ML-G0W0 with spin-orbit coupling predicts that rhombohedral S23 Sn12 Te1 (R3) has a predicted band gap of 1.67 eV.